| compound | space group | system | method | median lifetime of heat-carrying phonons [ps] |
|---|---|---|---|---|
| AlVAu2 | P2_1/c | 300 K | ML-r2SCAN meta-GGA | 14.7 |
| BiRbO2 | Cmcm | 300 K | ML-r2SCAN meta-GGA | 5.7 |
| CuPdF4 | P21/c | at 300 K | ML-r²SCAN+rVV10 | 4.7 |
| CoPdSrO6 | P-31c | 300 K | ML-r2SCAN meta-GGA | 9.8 |
| Cd2MoO7Se | P2_1 | 300 K | ML-r2SCAN meta-GGA | 5.7 |
| BiLaAg2Te2Se2 | C2 | 300 K | ML-r²SCAN+rVV10 | 7.1 |
| ReTa5Cs6OCl2F32 | P1 | 300 K | ML-r²SCAN+rVV10 | 3.70 |
| Zn5Te4O | Imm2 | at 300 K | ML-r²SCAN+rVV10 | 36.6 |